These calculated values have been blurred a little, so none is exact

[approximate HSE06] monoclinic HfO₂ in No. 14, Si–Ta defect pair (Si_{Hf}–Ta_{Hf}): E_bind (E_F at midgap, > 0 is attractive) = 0.5 eV